Estimates, from a fitted model

# ML-estimated highest phonon frequency [cm^-1]; ML-estimated formation energy [eV per atom]; ML-estimated thermal conductivity [W m⁻¹ K⁻¹]
TiFeBi0.2Nd0.8PbO6 [P4mm, no. 99]: 729 -2.49 1.9
Al0.06Fe1.94TiO5: 771 -2.31 6.2
Rb4GaC6N2O7: 2130 -1.22 1.2
KO8: 1373 -0.27 1.4
Cs2LiBr3: 184 -2.02 0.54
NiH4C6I2N2: 3636 0.02 2.6
PrW2F9O3: 992 -3.04 1.1
Ni2DySbO6: 718 -2.11 4.7
Sb4Se5F2: 300 -0.70 1.0
ZnB2S4: 716 -0.72 7.3
Cr0.12Pt0.88S2 [P4_2/mnm, no. 136]: 399 -0.40 16
NbCo [I4_1md, no. 109]: 287 -0.17 16
BaNaH8Cl7: 1870 -1.14 0.9
K3V2I9: 241 -1.09 0.54
Rb6LiGaPd3Br22: 303 -1.17 0.58
ordered CoSe0.5S1.5: 399 -0.51 6.9